Estimates for ideal, clean interfaces

| formula | theory | remark | work of separation [J/m²] |
|---|---|---|---|
| WC (10-10) (P-6m2)/Ag<sub>2</sub>SeO<sub>4</sub> (011) (Fddd) | surrogate r2SCAN+rVV10 | this method failed a lab check: work of separation | 1.15 |
| Pm-3m Cu3Au(110) on P-3m1 Ag2BaS2(0001) | surrogate r2SCAN+rVV10 | this method failed a lab check: work of separation | 1.78 |
| Fd-3m YNi2(110) on Im-3m Mo(110) | surrogate r2SCAN+rVV10 | - | 4.26 |
| Ta (110)/fluorite-type PbF<sub>2</sub> (111) stack | surrogate r2SCAN+rVV10 | this method failed a lab check: a work of adhesion's change between two substrates | 1.79 |